Rough figures, taken from calculations and perturbed at random

When the Ti_{Hf}-Al_{Hf} complex in HfZrO₄ (HZO) (space group Pc) (ordered arrangement of the alloy atoms) is calculated with approximate DFT-HSE06 (remark: Al_Hf–Ti_Hf can rearrange into a lower defect), the double acceptor level (2-/1-) above E_v is 3.85 eV.
We ran approximate DFT-HSE06 on the Sc_{Si}-S_{C} complex in 4H-silicon carbide (space group P6₃mc) (remark: at or just beyond a band edge in HSE06) and found that its transition level (1-/1+) above E_v is 3.04 eV.
We ran approximate DFT-HSE06 on the Mg_{Zr}-Ca_{Zr} complex in baddeleyite (zirconium dioxide) (remark: the host may rearrange around Ca_Zr–Mg_Zr(0); the host may rearrange around Ca_Zr–Mg_Zr(-1)) and found that its acceptor level (1-/0) above E_v is 1.01 eV.
We ran approximate DFT-HSE06 on the B_{C}-Al_{C} complex in C (carbon) (space group Fd3̄m) and found that its donor level (0/1+) above E_v is -0.07 eV.